formula & space group & functional & rms Fermi velocity [×10⁵ m/s] \\
\hline
SrTbSc2In9Co & Pmc21 & ML-r²SCAN & 4.4 \\
TiPd4Zn3 & I4/mmm & ML-r²SCAN & 4.2 \\